amorphous Y88Zr12 oxynitride with 5% N was studied in ML-r2SCAN with HSE06's shift (remark: a learned potential made the glass; this method failed a lab check), where its estimated E_g (Tauc) equals 4.2 eV. non-crystalline TiO₂–P₂O₅ (88.9 mol% TiO₂, 11.1 mol% P₂O₅) was studied in ML-r2SCAN with HSE06's shift (remark: a learned potential made the glass; this method failed a lab check), where its estimated E_g (Tauc) equals 4.1 eV. Within ML-r2SCAN with HSE06's shift, amorphous Si55B45 oxynitride with 50% N (remark: a learned potential made the glass; this method failed a lab check) is found to have an estimated E_g (Tauc) of 5.0 eV. Within ML-r2SCAN with HSE06's shift, a-Ga₅₁La₂₆Ge₂₃ (at.%) (remark: a learned potential made the glass; this method failed a lab check) is found to have an estimated E_g (Tauc) of 1.7 eV. Within ML-r2SCAN with HSE06's shift, amorphous B90Co10 oxide (remark: a learned potential made the glass; this method failed a lab check) is found to have an estimated E_g (Tauc) of 5.7 eV. Within ML-r2SCAN with HSE06's shift, non-crystalline Ta₂O₅–Bi₂O₃–Al₂O₃ (50 mol% Ta₂O₅, 34 mol% Bi₂O₃, 16 mol% Al₂O₃) (remark: a learned potential made the glass; this method failed a lab check) is found to have an estimated E_g (Tauc) of 4.2 eV. Within ML-r2SCAN with HSE06's shift, amorphous Zr85Hf15 oxynitride with 43% N (remark: a learned potential made the glass; this method failed a lab check) is found to have an estimated E_g (Tauc) of 3.1 eV. Within ML-r2SCAN with HSE06's shift, non-crystalline B₂O₃–Al₂O₃–SiO₂ (60 mol% B₂O₃, 13.9 mol% Al₂O₃, 26.1 mol% SiO₂) (remark: a learned potential made the glass; this method failed a lab check) is found to have an estimated E_g (Tauc) of 7.6 eV. amorphous As52Ge16Si32 was studied in ML-r2SCAN with HSE06's shift (remark: a learned potential made the glass; this method failed a lab check), where its estimated E_g (Tauc) equals 1.1 eV. non-crystalline Al₂O₃–HfO₂–ZrO₂ (53.8 mol% Al₂O₃, 38.5 mol% HfO₂, 7.7 mol% ZrO₂) was studied in ML-r2SCAN with HSE06's shift (remark: a learned potential made the glass; this method failed a lab check), where its estimated E_g (Tauc) equals 5.8 eV. Within ML-r2SCAN with HSE06's shift, amorphous Bi65As17Se11Sb7 (remark: a learned potential made the glass; this method failed a lab check) is found to have an estimated E_g (Tauc) of 0.6 eV. amorphous Al42Si42Zr16 oxynitride with 50% N was studied in ML-r2SCAN with HSE06's shift (remark: a learned potential made the glass; this method failed a lab check), where its estimated E_g (Tauc) equals 3.8 eV.